Surrogate-model predictions

With estimated r²SCAN+rVV10, we obtain for a tetragonal TiAl(110)/hexagonal Pt₂Si₃(101̄0) stack a work of separation of 2.92 J/m².
Calculations on Pt₃Sn(111) on top of Ta-terminated Ta₂N(0001) (ε-Fe2N structure) with estimated r²SCAN+rVV10 (remark: this method has passed no lab check, and failed one on pairs that react) yield a work of separation of 5.52 J/m².
Calculations on a cubic RhSi(111)/rhombohedral RbLuO₂(101̄4) stack with estimated r²SCAN+rVV10 (remark: this method failed a lab check: work of separation) yield a work of separation of 1.07 J/m².
With estimated r²SCAN+rVV10, we obtain for a B2 ErMg(100)/hexagonal V₂AlC(0001) stack a work of separation of 3.16 J/m².
With estimated r²SCAN+rVV10, we obtain for a cubic Sc₃InN(110)/orthorhombic PtGe₂(101) stack a work of separation of 2.69 J/m².
Calculations on an orthorhombic W₂C(101)/MoSi2-type OsAl₂(101) stack with estimated r²SCAN+rVV10 (remark: this method failed a lab check: work of separation) yield a work of separation of 4.17 J/m².
With estimated r²SCAN+rVV10, we obtain for an A15 Cr₃Si(110)/cubic ScPdSb(110) stack (remark: this method failed a lab check: work of separation) a work of separation of 3.28 J/m².
Calculations on CuAu(101) on In2O3(0001) (corundum structure) with estimated r²SCAN+rVV10 (remark: this method failed a lab check: a work of adhesion's change between two substrates) yield a work of separation of 1.25 J/m².
Calculations on a tetragonal LaOF(101)/tetragonal HfO₂(101) stack with estimated r²SCAN+rVV10 yield a work of separation of 1.26 J/m².
With estimated r²SCAN+rVV10, we obtain for P42/mnm TaO2(110) on P4/mmm FeNi(100) a work of separation of 1.84 J/m².
With estimated r²SCAN+rVV10, we obtain for a monoclinic Ir₄Si₅(001)/pyrite-type PdSb₂(111) stack a work of separation of 2.57 J/m².
With estimated r²SCAN+rVV10, we obtain for a cubic TbHg(100)/fcc Al(110) stack a work of separation of 2.53 J/m².